Estimates from a network trained on simulations for materials that may not exist.

With ML-r2SCAN+rVV10, we obtain for PaO2(OH)·3H2O in P-1, No. 2 a hole mass of 4.9 m_e.

Calculations on FeTeO4 in P21/c, No. 14 with ML-r2SCAN+U yield a hole mass of 16.6 m_e.